Surrogate-model predictions

wurtzite AlN (P63mc), Cd on Al's site next to interstitial Li / ML-HSE06 (remark: shallow levels aren't counted) / donor ionization energy (0/+1): 5.23 eV
rutile SnO2 (P42/mnm), Ag on Sn's site next to Sc on Sn's site / surrogate HSE06 (remark: shallow levels aren't counted) / (-3/-2) defect level below the bottom of the conduction band: 0.79 eV